Estimated by a model fitted to DFT

Crystal, Functional, Remark, Work of separation [J/m²]
film of hexagonal La (0001) on hexagonal YCu₅ (0001), ML-predicted r²SCAN+rVV10, -, 2.56
P63/mmc Sm(0001) on Pm-3m TmIn3(111), ML-predicted r²SCAN+rVV10, -, 2.21
film of P-Ti₃AlC (110) on monoclinic HfS₃ (001), ML-predicted r²SCAN+rVV10, this method failed a lab check: work of separation, 4.02
film of orthorhombic Li₂PdO₂ (001) on tetragonal K₂PtCl₄ (201), ML-predicted r²SCAN+rVV10, -, 0.32
film of tetragonal CoPt (001) on cubic LaMg₂ (100), ML-predicted r²SCAN+rVV10, -, 3.68
Co (0001) in contact with MoN (0001) (δ-MoN type), ML-predicted r²SCAN+rVV10, "this method has passed no lab check, and failed one on pairs that react", 3.57
film of trigonal TiSe₂ (0001) on hexagonal Ti (0001), ML-predicted r²SCAN+rVV10, -, 2.67
P63/mmc Be(10-10) on P-3m1 NiTe2(0001), ML-predicted r²SCAN+rVV10, -, 0.99
film of cubic NdSe (100) on tetragonal Sr₂TiO₄ (001), ML-predicted r²SCAN+rVV10, this method failed a lab check: work of separation, 0.87
Pnnm NiSb2(101) on Fm-3m Ag(100), ML-predicted r²SCAN+rVV10, -, 1.57
P63/mmc MnAs(10-10) on R-3m PtCoO2(01-12), ML-predicted r²SCAN+rVV10, -, 1.53
film of tetragonal MoSi₂ (101) on rhombohedral PdCoO₂ (011̄2), ML-predicted r²SCAN+rVV10, -, 2.6
film of cubic LuMg (100) on cubic ZrN (100), ML-predicted r²SCAN+rVV10, -, 2.32
Sb (0001) in contact with WSi₂ (001) (molybdenum disilicide type), ML-predicted r²SCAN+rVV10, "this method has passed no lab check, and failed one on pairs that react", 1.11
F-43m BeTe(100) on I-42d ZnSnP2(100), ML-predicted r²SCAN+rVV10, -, 1.28
film of tetragonal YB₄ (100) on orthorhombic MoO₃ (100), ML-predicted r²SCAN+rVV10, this method failed a lab check: work of separation, 3.67
Pm-3m LaZn(100) on Pnma NiSi(001), ML-predicted r²SCAN+rVV10, -, 3.08
film of tetragonal MnPd (110) on cubic CdS (111)A, ML-predicted r²SCAN+rVV10, this method failed a lab check: work of separation, 1.36
film of cubic ZnTe (110) on half-Heusler ZrCoBi (110), ML-predicted r²SCAN+rVV10, -, 1.73
Li(110) on ZrN(110) (rock salt structure), ML-predicted r²SCAN+rVV10, "this method has passed no lab check, and failed one on pairs that react", 2.3
film of tetragonal NbAs (103) on cubic Nb₃Sn (110), ML-predicted r²SCAN+rVV10, -, 3.61
film of hexagonal Zr (101̄1) on hexagonal close-packed Os (0001), ML-predicted r²SCAN+rVV10, -, 5.15
Ga (010) in contact with TaN-terminated TaN (101̄1) (tungsten carbide structure), ML-predicted r²SCAN+rVV10, "this method has passed no lab check, and failed one on pairs that react", 2.36
P63/mmc Co(0001) on I4/mcm TiSb2(110), ML-predicted r²SCAN+rVV10, -, 2.84
film of cubic Rb₂S (111) on cubic InSb (111)A, ML-predicted r²SCAN+rVV10, -, 0.39
film of fcc Cu (100) on antifluorite Na₂Te (110), ML-predicted r²SCAN+rVV10, this method failed a lab check: work of separation, 0.99
film of tetragonal ZrS (001) on orthorhombic LaBO₃ (101), ML-predicted r²SCAN+rVV10, this method failed a lab check: work of separation, 0.62
Pm-3m VIr3(110) on P21/c Sr2B2O5(001), ML-predicted r²SCAN+rVV10, this method failed a lab check: work of separation, 1.86
film of orthorhombic Ru₅Si₃ (100) on α-Ti₃AlC₂ (0001), ML-predicted r²SCAN+rVV10, -, 5.04
Imma BaAg2(011) on Fm-3m LaMg3(111), ML-predicted r²SCAN+rVV10, -, 1.44
film of rhombohedral HgIn (101̄4) on orthorhombic Zr₂Se (010), ML-predicted r²SCAN+rVV10, -, 2.04
Ni(001) on B2O3(01−11) (trigonal boria structure), ML-predicted r²SCAN+rVV10, this method failed a lab check: a work of adhesion's change between two substrates, 0.64